Machine-learning estimates, not calculations

## P21/c TaON(100) on P2/c ScNbO4(010)
ML-predicted r2SCAN+rVV10 results
work of separation: 1.83 J/m2

## hexagonal YCu$_5$(10-10) grown on orthorhombic silver thioarsenate (010)
ML-predicted r2SCAN+rVV10 results
remark: this method failed a lab check: work of separation
work of separation: 2.51 J/m2

## hexagonal tungsten carbide (10-10) grown on antiperovskite K$_3$OI(100)
ML-predicted r2SCAN+rVV10 results
remark: this method failed a lab check: work of separation
work of separation: 0.85 J/m2

## tetragonal molybdenum dioxide (101) grown on rhombohedral La$_4$Ti$_3$O$_{12}$(0001)
ML-predicted r2SCAN+rVV10 results
remark: this method failed a lab check: work of separation
work of separation: 1.3 J/m2

## silicon carbide (110) [F-43m] grown on cubic sodium sulfide (110)
ML-predicted r2SCAN+rVV10 results
work of separation: 1.03 J/m2

## orthorhombic Fe$_3$Al$_2$Si$_4$(010) grown on orthorhombic Na$_2$PtO$_2$(001)
ML-predicted r2SCAN+rVV10 results
remark: this method failed a lab check: work of separation
work of separation: 1.27 J/m2

## fcc gold(111) grown on A15 trichromium silicide (111)
ML-predicted r2SCAN+rVV10 results
work of separation: 3.4 J/m2

## titanium aluminide (101)/yttrium orthovanadate (110) stack
ML-predicted r2SCAN+rVV10 results
remark: this method failed a lab check: a work of adhesion's change between two substrates
work of separation: 1.74 J/m2

## rock-salt potassium iodide (110) grown on palmierite-type barium orthovanadate (0001)
ML-predicted r2SCAN+rVV10 results
work of separation: 0.39 J/m2

## Fm-3m PtSn2(110) on Pm-3m MgAu(110)
ML-predicted r2SCAN+rVV10 results
work of separation: 1.69 J/m2

## tetragonal CuMnAs(001) grown on cubic silicon(110)
ML-predicted r2SCAN+rVV10 results
remark: this method failed a lab check: work of separation
work of separation: 2.88 J/m2

## P63/mmc Hf(0001) on P63mc CuI(10-10)
ML-predicted r2SCAN+rVV10 results
remark: this method failed a lab check: work of separation
work of separation: 2.15 J/m2

## P4/mmm PdHg(101) on C2/m Hf2Te(001)
ML-predicted r2SCAN+rVV10 results
work of separation: 1.48 J/m2

## hexagonal SrPd$_5$(11-21) grown on α2-Ti$_3$Al(0001)
ML-predicted r2SCAN+rVV10 results
work of separation: 4.15 J/m2

## hexagonal terbium(10-10) grown on hexagonal gallium nitride (11-20)
ML-predicted r2SCAN+rVV10 results
remark: this method failed a lab check: work of separation
work of separation: 3.05 J/m2

## cubic lanthanum monotelluride (100) grown on trigonal CaCd$_2$As$_2$(0001)
ML-predicted r2SCAN+rVV10 results
remark: this method failed a lab check: work of separation
work of separation: 0.75 J/m2

## silver(111)/tantalum carbide (110) stack
ML-predicted r2SCAN+rVV10 results
remark: this method has passed no lab check, and failed one on pairs that react
work of separation: 2.76 J/m2

## sodium(110)/divanadium carbide (110) stack
ML-predicted r2SCAN+rVV10 results
remark: this method has passed no lab check, and failed one on pairs that react
work of separation: 1.26 J/m2

## cubic titanium carbide (100) grown on tetragonal lead titanate (100)
ML-predicted r2SCAN+rVV10 results
remark: this method failed a lab check: work of separation
work of separation: 1.45 J/m2

## hexagonal lanthanum(0001) grown on chalcopyrite magnesium germanium phosphide (110)
ML-predicted r2SCAN+rVV10 results
remark: this method failed a lab check: work of separation
work of separation: 2.41 J/m2

## hexagonal titanium(10-11) grown on orthorhombic Ir$_3$Si$_4$(100)
ML-predicted r2SCAN+rVV10 results
work of separation: 4.53 J/m2

## D03 LaMg$_3$(110) grown on cubic strontium oxide (100)
ML-predicted r2SCAN+rVV10 results
remark: this method failed a lab check: work of separation
work of separation: 0.77 J/m2

## hcp osmium(10-11) grown on cubic YIr$_2$(111)
ML-predicted r2SCAN+rVV10 results
work of separation: 4.55 J/m2

## C15 ZrW$_2$(100) grown on tetragonal niobium arsenide (001)
ML-predicted r2SCAN+rVV10 results
work of separation: 4.54 J/m2